The ML-estimated band gap of B9 Co3 O24 Tb1 Zr3 is roughly 3.6 eV.